{"compound": "junction between Ga0.5Al0.5As and Zn0.5Hg0.5S on a (110) GaAs substrate", "method": "ML-HSE06+SOC", "remark": "this method failed a lab check", "electron barrier from the first layer into the second [eV]": -1.18}
{"compound": "RbGe3O6", "space_group": "C2/m, No. 12", "method": "ML-r²SCAN+U", "mean electron mass [electron masses]": 0.91}
{"compound": "amorphous SiO2/HfO2 with an oxide layer of 75% Lu and 25% W", "method": "ML-DFT-r2SCAN", "remark": "a learned potential made the glass; this method failed a lab check; the HfO2 is largely crystalline", "threshold shift [V]": -0.121}
{"compound": "VSiSe3", "space_group": "R-3, No. 148", "method": "ML-r²SCAN+rVV10", "mean electron mass [electron masses]": 2.70}
{"compound": "melt-quenched amorphous Si0.59P0.23Al0.18O0.24N1.19", "method": "ML-DFT-r2SCAN", "remark": "a learned potential made the glass", "static dielectric constant": 8.5}
{"compound": "amorphous N55Si24Li21 oxide", "method": "ML-DFT-r2SCAN", "remark": "a learned potential made the glass", "static dielectric constant": 6.30}
{"compound": "Zr2Pt2ZnGe", "space_group": "I-42d, No. 122", "system": "Zn vacancy", "method": "ML-DFT-HSE06", "remark": "further charges may be stable", "transition level above valence band (+1/0) [eV]": 0.28}
{"compound": "Zn2Ge3O8", "space_group": "P4332, No. 212", "system": "vacancy-mediated O self-diffusion, ion charge: -2, path: the easiest", "method": "ML-r²SCAN on a learned potential's paths", "migration barrier [eV]": 1.06}
{"compound": "Pnma NiSi(001)/C2/c Y2GeO5(20-1) junction", "method": "ML-r²SCAN+rVV10", "remark": "this method failed a lab check", "work of separation [J/m²]": 1.55}
{"compound": "Hf2ReAl", "space_group": "Fm-3m, No. 225", "method": "ML-DFT-r2SCAN", "bulk modulus [GPa]": 170}
{"compound": "Li2Nd3Cr4O14", "space_group": "I41/amd, No. 141", "method": "ML-r²SCAN+U", "energy of formation [eV per atom]": -2.68}
{"compound": "C", "space_group": "P63/mmc, No. 194", "system": "dilute substitutional H", "method": "ML-r²SCAN+rVV10", "heat of solution from its element [eV]": 3.23}
{"compound": "Ni4BiTeRh3", "space_group": "C2/m, No. 12", "system": "(113) slab", "method": "ML-RPBE", "adsorption energy of O by RPBE [eV]": 0.78}
{"compound": "TiV2Pt6", "space_group": "Immm, No. 71", "method": "ML-DFT-r2SCAN", "plasma frequency [eV]": 3.06}
{"compound": "Cd3Pd on amorphous Al2O3 with 7 O/nm² between them", "method": "ML-DFT-r2SCAN", "remark": "a learned potential made the glass", "unrelaxed work of separation [J/m²]": 2.90}
{"compound": "V2Rh5Ge", "space_group": "Cmmm, No. 65", "method": "ML-DFT-r2SCAN", "bulk modulus [GPa]": 246}
{"compound": "junction between CdTe0.3125S0.6875 and Ge on a (001) Al0.375Ga0.625Sb substrate", "method": "ML-HSE06+SOC", "remark": "this method failed a lab check", "hole barrier from the first layer into the second [eV]": -1.26}
{"compound": "amorphous SiO2/HfO2 interface modified by an oxide layer of 75 at.% Yb and 25 at.% Bi on a cation basis", "method": "ML-DFT-r2SCAN", "remark": "a learned potential made the glass; this method failed a lab check; the HfO2 is largely crystalline", "threshold shift [V]": -0.430}
{"compound": "RbZnF3", "space_group": "Pnma, No. 62", "system": "(010) slab", "method": "ML-DFT-r2SCAN", "surface energy [J/m²]": 0.46}
{"compound": "FeGa7(BAs4S16)(AsS4)5", "space_group": "C2, No. 5", "method": "ML-DFT-r2SCAN", "energy of formation [eV per atom]": -0.33}
{"compound": "melt-quenched amorphous Si0.65La0.35O1.28N0.36", "method": "ML-DFT-r2SCAN", "remark": "a learned potential made the glass", "formation energy [eV/atom]": -2.78}
{"compound": "Rb5N2", "space_group": "C2/c, No. 15", "method": "ML-r²SCAN+rVV10", "predicted band gap [eV]": 0.00}
{"compound": "Lu7TlSe9S2", "space_group": "P-1, No. 2", "method": "ML-r²SCAN+rVV10", "remark": "without LO-TO splitting", "top optical phonon [cm⁻¹]": 275}
{"compound": "melt-quenched amorphous Al2O3-SiO2-P2O5 (molar ratio 36.6:62.1:1.4)", "method": "ML-r²SCAN+rVV10", "remark": "a learned potential made the glass", "density [g/cm³]": 2.62}